ML estimates for possibly hypothetical materials

At the ML-r2SCAN level, Au5Fe4Cr [P4/mmm] shows a formation enthalpy with spin-orbit coupling of 0.06 eV per atom.
According to ML-r2SCAN, LiNi2Co10 [Cmcm] has an elastic constant C66 of 83.8 GPa.
At the ML-r²SCAN+U level, MnTiHfO5 [Pnma] shows a Young modulus of 142 GPa.
At the ML-r2SCAN level, Li2CaTiO4 [P3121] shows an electron effective mass in the ab plane of 2.36 m₀.